Calculated results with some random noise added

HfZrO4 in Pc, Al atom occupying a Zr site next to C substituting for O, an ordered alloy by approximate HSE06 (remark: the host may rearrange around Al_Zr–C_O(+5); Al_Zr–C_O(+5) may not be converged) => location of ε(+5/+3) above the valence band edge 2.3 eV
wurtzite AlN in P63mc, Y_Al substitutional defect as a nearest neighbour of the Sc-on-Al substitution by approximate HSE06 => association energy for Sc_Al(0) + Y_Al(0) → Sc_Al–Y_Al(0) 0.08 eV
α-Al2O3, nearest-neighbour configuration of substitutional F on the O site and N substituting for O by approximate HSE06 => +3/+2 thermodynamic level (from VBM) 0.97 eV
Si2N2O in Cmc21, interstitial In diffusion, orthorhombic, charge +1 by approximate HSE06 => migration barrier (along [0 0 1]) 0.85 eV
alpha-quartz GeO2 in P3121, P on the Ge sublattice immediately neighbouring Al occupying one Ge site by approximate HSE06 => binding energy associated with Al_Ge(0) + P_Ge(+1) → Al_Ge–P_Ge(+1) 0.44 eV
wurtzite GaN, Li_Ga substitution next to an extra, interstitial lithium atom by approximate HSE06 => equilibrium binding energy at mid-gap 1.89 eV
β-Ga2O3, Zr occupying one Ga site directly beside one C atom in place of a host O atom by approximate HSE06 => transition level above valence band (+1/-1) 3.87 eV
4H-SiC in P63mc, B on C's site next to vanadium (V, which isn't a vacancy) on Si's site by approximate HSE06 => E_bind (EF at midgap, positive means attraction) 0.62 eV
bixbyite In2O3, F at an interstitial site next to substitutional N on the O site by approximate HSE06 (remark: N_O–F_i(+4) can rearrange into a lower defect; N_O–F_i(+4) may not be converged; N_O–F_i(+3) can rearrange into a lower defect; N_O–F_i(+3) is lower with its parts further apart; N_O–F_i can rearrange into a lower defect) => transition level above valence band (+4/+3) 1.24 eV
ferroelectric orthorhombic HfO2, nearest-neighbor pair of an oxygen atom at an interstitial site and substitutional silicon on the hafnium sublattice by approximate HSE06 => (+2/+1) level measured from the valence band maximum 0.47 eV
silicon, Al on the Si sublattice adjacent to Al occupying one Si site by approximate HSE06 => ε(0/-1) above the valence band maximum 0.2 eV
zinc-blende AlAs, Au interstitial carrying total charge -1 by approximate HSE06 => rate-limiting migration barrier (in all three dimensions) 1.04 eV
ZnO in P63mc, interstitial Mo with charge +3, wurtzite, unpaired electrons: 3 by approximate r2SCAN (remark: In r2SCAN a form with the displaced host atom further from the guest, or the host further rearranged, lies up to 0.2 eV below the lowest compact form) => migration enthalpy (within the (0 0 1) plane) 1.25 eV
zinc-blende GaAs, first-neighbour pair formed by Cu on the Ga sublattice and a vacant As site by approximate HSE06 (remark: the host may rearrange around Cu_Ga–v_As(-3)) => thermodynamic -1/-3 level above the valence band 1.52 eV
rock-salt MgO, V_Mg defect as a nearest neighbour of the Na-on-Mg substitution by approximate HSE06 => transition level below conduction band (0/-1) 6.4 eV
CdTe in F-43m, interstitial H diffusion, zinc-blende, charge -1 by approximate HSE06 => activation energy for migration (in all three dimensions) 1.38 eV
zinc-blende ZnSe, diffusing H interstitials with charge -1 by approximate HSE06 => energy barrier for diffusion (excluding formation) (in all three dimensions) 1.31 eV
CaF2, Ga on interstitial sites in charge state +3, fluorite-type by approximate r2SCAN (remark: r2SCAN's barrier changed by -0.60 eV from the smaller supercell to the larger, so it may not be converged in the cell's size) => migration barrier (in all three dimensions) 1.76 eV
HfSiO4 in I41/amd, nitrogen migration by the interstitial mechanism, zircon-type, charge +3 by approximate r2SCAN => migration barrier (in all three dimensions) 2.52 eV
monoclinic ZrO2, complex of a Cl atom occupying an O site and F on the O site by approximate HSE06 => association energy for Cl_O(-1) + F_O(0) + e⁻ → Cl_O–F_O(-2) 0.28 eV
2H-MoS2 in P63/mmc, F_S substitutional defect directly beside the Ti_Mo substitutional defect by approximate HSE06 => fixed-charge binding energy for F_S(+1) + Ti_Mo(-1) → F_S–Ti_Mo(0) 1.36 eV
hexagonal La2O3 in P-3m1, Al_La-Y_La complex by approximate HSE06 => stabilization energy of the pair in Al_La(-1) + Y_La(0) → Al_La–Y_La(-1) -0.08 eV
beta-Si3N4 in P63/m, Si substituting for N beside Mg at a Si site by approximate HSE06 => fixed-charge binding energy for Mg_Si(-2) + Si_N(0) → Mg_Si–Si_N(-2) 0.16 eV
cuprite Cu2O, N on the O sublattice adjacent to the Mg-on-Cu substitution by approximate HSE06 (remark: Mg_Cu–N_O(0) has rearranged away from the named sites) => neutral complex dissociation energy 1.98 eV
GaP, +2 state of interstitial C atoms, zinc-blende by approximate HSE06 => activation energy for migration (in all three dimensions) 0.84 eV
tetragonal SrTiO3, interstitially diffusing Br in charge state -1 by approximate HSE06 (remark: r2SCAN's barrier changed by +0.34 eV from the smaller supercell to the larger, so it may not be converged in the cell's size) => migration barrier (in all three dimensions) 2.04 eV
BN in F-43m, Mg_B-V_B pair by approximate HSE06 (remark: Mg_B–v_B(-4) may not be converged; Mg_B–v_B can rearrange into a lower defect) => (-3/-4) level measured from the valence band maximum 4.92 eV
TiO2, interstitially diffusing Ru carrying total charge +2, anatase by approximate HSE06 => energy barrier for diffusion (excluding formation) (in all three dimensions) 1.6 eV
cubic Y2O3 in Ia-3, Zr replacing an Y atom next to an extra, interstitial O atom by approximate HSE06 => binding energy of the pair in charge state -1 0.42 eV
rhombohedral LaAlO3, N on O's site next to interstitial H by approximate HSE06 => binding energy for N_O(+3) + H_i(+1) → N_O–H_i(+4) -0.17 eV
α-quartz SiO2 in P3221, extra, interstitial lithium atom by approximate HSE06 (remark: the host may rearrange around Li_i(-1)) => energy of the +1/-1 transition above the valence band top 5.91 eV
2H-WS2 in P63/mmc, O_S-H_i complex by approximate HSE06 => binding energy (attraction positive) for O_S(0) + H_i(0) → O_S–H_i(0) 0.5 eV